## Sc2MnNi3(10-10) [P63/mmc, no. 194]
ML-r²SCAN results
energy of hydrogen adsorption with the regularized-restored SCAN (r²SCAN) functional: -1.03 eV

## amorphous Ga15As32Sb21Te32 (at.%)
ML-r2SCAN+D3 results
remark: a learned potential made the glass
estimated bandgap without tail states: 1.10 eV